compound; symmetry; case; method; remark; result
TaSb7Se13; R3m; -; ML-r2SCAN+rVV10; -; effective mass of a hole (m*h) 0.71 m_0
Bi2Se3; R-3m; Cl on Se's site; ML-r2SCAN+rVV10 with HSE06 band edges; further charges may be stable; E(0/+) - E_VBM 0.79 eV
Cs2PS5; No. 2; -; ML-r2SCAN+rVV10; -; effective mass of a hole (m*h) 3.4 m_0
chromium tetraboride (001)/InGaAs2(100) [zincblende (110)]; -; -; ML-r2SCAN+rVV10 with HSE06 band edges; this method failed a lab check; electron Schottky barrier -0.13 eV
Ir4Sc; No. 87; -; ML-r2SCAN meta-GGA; without LO-TO splitting; ω_max(Γ) 236 1/cm
C6H10Cu2As20(0 1 0) slab; No. 14; from the bulk band edges; ML-HSE06 hybrid DFT; -; IP 4.88 eV
glassy S0.79Ge0.14Se0.07; -; -; an ML model of a learned potential; -; ρ 2.32 g/cm3
Ge2As2Te5(0001)/BaCu2Se2(100) stack; -; -; ML-r2SCAN+rVV10; this method failed a lab check; work of separation W_sep 0.64 J m-2
AgGa2LiO4; No. 194; -; ML-HSE06 hybrid DFT; -; predicted bandgap energy 2.92 eV
Ba5Hf4S13; I4/mmm; (102) surface, from the bulk band edges; ML-r2SCAN+rVV10; -; IP 5.04 eV
CdGe2MgP4; No. 82; -; ML-r2SCAN meta-GGA; -; average lattice thermal conductivity κL at room temperature without isotope scattering (Boltzmann transport equation, r2SCAN) 15.0 W/(m K)
Eu2HoTaO6; P21/c; -; ML-HSE06 hybrid DFT; -; ion-clamped dielectric constant 4.56